# Values estimated by a neural network for known or invented materials

ML-r2SCAN+rVV10 run on amorphous W21Ge10Se69 (remark: a learned potential made the glass) finished: gravimetric density = 5.72 g/cm³
ML-r2SCAN+rVV10 run on In5GaS7 (P21/m) finished: lattice contribution to the thermal conductivity at 300 K (directional average, single isotope per element, r2SCAN + BTE) = 0.83 W m-1 K-1
ML-DFT-r2SCAN run on TaPtAl (I4mm) finished: predicted band gap = 0.00 eV
an ML model of a dielectric-dependent hybrid+SOC run on junction between Sr0.5Pb0.5Zr0.75Hf0.25O3 and BaZr0.5Sn0.5O3 on SrTiO3(001) (remark: this method failed a lab check) finished: CBO (BaZr0.5Sn0.5O3 relative to Sr0.5Pb0.5Zr0.75Hf0.25O3) = 1.38 eV